Learned estimates of DFT results for possibly hypothetical materials (not simulated directly).

When tetragonal Li3FeBr5 (I422) is calculated with ML-r2SCAN+U+rVV10, the ΔEf is -1.40 eV/atom.
We ran ML-hybrid DFT (HSE06) on amorphous Sb54Ti46 oxynitride with 32% N (remark: a learned potential made the glass) and found that its predicted band gap including tail states is 2.63 eV.
We ran ML-r2SCAN with HSE06 band edges on a substitutional nitrogen impurity at the oxygen site in orthorhombic ScAlSiO5 (Pmma) (remark: further charges may be stable) and found that its transition level ε(1-/0) measured from the VBM is 2.53 eV.
When cubic Sr3NTe (Pm-3m) is calculated with ML-DFT-PBEsol, the ΔEf is -0.97 eV/atom.
We ran ML-DFT (r2SCAN) on crystalline BiRu on a-Al2O3 (remark: a learned potential made the glass) and found that its unrelaxed interfacial separation energy per unit area is 0.29 J/m^2.
We ran ML-r2SCAN+rVV10 on glassy Te0.52Ge0.27P0.21 (remark: a learned potential made the glass) and found that its mass density is 5.01 g/cm3.
When an a-Sr2Nb2O7/4H-SiC stack is calculated with ML-r2SCAN with hybrid band edges (remark: a learned potential made the glass; this method failed a lab check), the conduction band discontinuity (Sr2Nb2O7 minus 4H-SiC) is -0.20 eV.
When a substitutional arsenic impurity at the germanium site in tetragonal GeSi3 (P-4m2) is calculated with ML-hybrid DFT (HSE06) (remark: further charges may be stable), the transition level ε(0/1+) measured from the VBM is 0.91 eV.
We ran ML-r2SCAN+rVV10 with HSE06 band edges on trigonal CaMg2Sb2(0001) deposited on orthorhombic InI(010) and found that its valence band discontinuity ΔEv (positive if higher in CaMg2Sb2) is 0.73 eV.
When cubic La4RhGa12 (Im-3m) is calculated with ML-DFT (r2SCAN), the shear modulus of elasticity is 50 GPa.
We ran ML-DFT (r2SCAN) on AlGaN2(000-1) covered by YRh5 and found that its interface energy E_int is 0.57 J/m^2.
When orthorhombic Hf2Ge(010) surface (Pnma) is calculated with ML-r2SCAN+rVV10, the specific surface energy is 2.13 J/m^2.
We ran ML-r2SCAN with HSE06 band edges on Ce on Sr's site in Sr2GeO4 (Pna21) (in the growth that favours it most) (remark: further charges may be stable) and found that its midgap formation energy is -0.32 eV.
When the ML MoSe2/Cd(0001) interface is calculated with ML-r2SCAN+rVV10, the unrelaxed separation energy per unit area is 0.47 J/m^2.
We ran ML-DFT (r2SCAN) on monoclinic zirconium pyroarsenate (C2/c) and found that its ΔEf is -2.05 eV/atom.
We ran ML-DFT (r2SCAN) on hexagonal Zn5Ga3(10-12) surface (P63/mcm) and found that its WF is 4.24 eV.
We ran ML-DFT (r2SCAN) on cubic KNaTiF6 (F-43m) and found that its CBM effective mass is 28 m_0.
When orthorhombic CdBe2S3 (Fdd2) is calculated with ML-r2SCAN+rVV10, averaged at 300 K, the average hole effective mass is 0.94 m_0.
We ran ML-r2SCAN+rVV10 with HSE06 band edges on the ML MoSSe (Se side down)/TiTe2 interface (remark: this method failed a lab check) and found that its n-type Schottky barrier height is 1.32 eV.
We ran ML-DFT (r2SCAN) on crystalline Fe3YN4 on a-Al2O3 (remark: a learned potential made the glass) and found that its unrelaxed interfacial separation energy per unit area is 1.80 J/m^2.
When GaN(10-10) covered by IrSi is calculated with ML-DFT (r2SCAN), the interface energy E_int is 1.55 J/m^2.
We ran ML-r2SCAN+rVV10 with HSE06 band edges on a hexagonal TaS2(0001)/hexagonal K3P(0001) Schottky contact (remark: this method failed a lab check) and found that its n-type Schottky barrier height is 0.52 eV.
We ran ML-DFT (r2SCAN) on HfCaN2 (P63/mmc) and found that its ion-clamped dielectric constant is 7.71.
When tetragonal Rb2HgSnSe4 (I-42m) is calculated with ML-DFT (r2SCAN), the r2SCAN high-frequency relative permittivity is 5.51.